Machine-learning estimates, not calculations

[ML-HSE06] crystalline InGaZnO4, with Ga and Zn ordered in rows, 1NN complex of Si on the Zn sublattice with interstitial Cr: charge-conserving binding energy for Si_Zn(+2) + Cr_i(+1) → Si_Zn–Cr_i(+3) = -0.59 eV
[ML-predicted HSE06] 4H-SiC, single Cl interstitial paired with B substituting for C at nearest-neighbour distance: energy gain upon B_C(-1) + Cl_i(+1) → B_C–Cl_i(0) = 1.45 eV
[ML-estimated HSE06] beta-Ga2O3 [C2/m], Fe on Ga's site next to interstitial N: stabilization energy of the pair in Fe_Ga(-1) + N_i(-1) → Fe_Ga–N_i(-2) = -0.1 eV
[estimated HSE06] wurtzite ZnO [P63mc], nearest-neighbour pair of the Ti-on-Zn substitution and Ga at a site normally held by Zn: binding energy (positive if they attract) (Ga_Zn(+1) + Ti_Zn(+2) → Ga_Zn–Ti_Zn(+3)) = -0.91 eV
[surrogate HSE06] hafnon, HfSiO4, Sr_Si-Cu_i pair: complex binding energy for total charge +3 = 0.31 eV
[surrogate HSE06] zinc-blende InP, Ge on the In sublattice paired with a single Y atom replacing In at nearest-neighbour distance: complex binding energy for total charge +1 = 0.05 eV
[ML-estimated HSE06] m-HfO2, Ti on the Hf sublattice immediately neighbouring the Cu_i defect: binding energy (positive if they attract) (Ti_Hf(-2) + Cu_i(-1) → Ti_Hf–Cu_i(-3)) = -0.08 eV
[estimated HSE06] low quartz (SiO2), P_Si-K_i complex: binding energy of the neutral pair = 3.98 eV
[ML-HSE06] zinc-blende AlAs, N_As-O_i complex: pair binding energy at total charge 0 = 0.56 eV
[ML-estimated HSE06] cubic Y2O3, interstitial H atom paired with K at an interstitial site at nearest-neighbour distance: binding energy for all-neutral constituents = 4.14 eV
[ML-HSE06] cubic BN, Lu_B-V_N complex: E_B (neutral) = 3.7 eV
[ML-HSE06] anatase TiO2, Y occupying one Ti site immediately neighbouring Cu substituting for Ti: binding energy (positive if they attract) (Cu_Ti(-3) + Y_Ti(-1) → Cu_Ti–Y_Ti(-4)) = -0.15 eV
[ML-predicted HSE06] zinc-blende ZnS, complex of the N_i defect and Br occupying one S site at nearest-neighbour separation: binding energy, neutral complex from neutral partners = 2.78 eV
[ML-HSE06] silicon, complex of Pt occupying one Si site and a single Fe interstitial at nearest-neighbour separation: neutral binding energy = 0.99 eV
[estimated HSE06] hexagonal La2O3, C on the O site paired with Mg on the La site: binding energy of the +3 complex = 2.01 eV
[ML-HSE06] C [Fd-3m], Na on C's site next to interstitial C: binding energy of the pair in charge state -2 = 3.95 eV
[surrogate HSE06] bixbyite In2O3 [Ia-3], F on O's site next to P on In's site: defect-pair binding energy for F_O(+1) + P_In(+2) → F_O–P_In(+3) = -0.06 eV
[surrogate HSE06] corundum (Al2O3), Lu on Al's site next to interstitial Cr: binding energy at E_F = the valence band's top = -0.18 eV
[ML-HSE06] cuprite Cu2O, In_Cu-V_O pair: binding energy associated with In_Cu(0) + v_O(0) → In_Cu–v_O(0) = 0.42 eV
[estimated HSE06] SiGe, ordered as zinc blende (the real alloy is random), B on the Ge sublattice immediately neighbouring S at a site normally held by Ge: binding energy (positive if they attract) (between neutral defects) = 1.08 eV
[estimated HSE06] zinc-blende GaAs, Sc_Ga substitution paired with interstitial lithium: binding energy (positive if they attract) (Sc_Ga(0) + Li_i(+1) → Sc_Ga–Li_i(+1)) = 0.07 eV
[surrogate HSE06] wurtzite GaN, C in place of one N atom paired with interstitial Na: binding energy (positive if they attract) (Fermi level at the conduction band's bottom) = 0.65 eV
[surrogate HSE06] zinc-blende GaP, In_Ga substitutional defect immediately neighbouring Li substituting for Ga: charge-conserving binding energy for In_Ga(0) + Li_Ga(-2) → In_Ga–Li_Ga(-2) = 0.02 eV
[ML-estimated HSE06] periclase (MgO), Cu_i defect with interstitial Be as its nearest neighbour: binding energy when E_F lies at the conduction band's bottom = 0.85 eV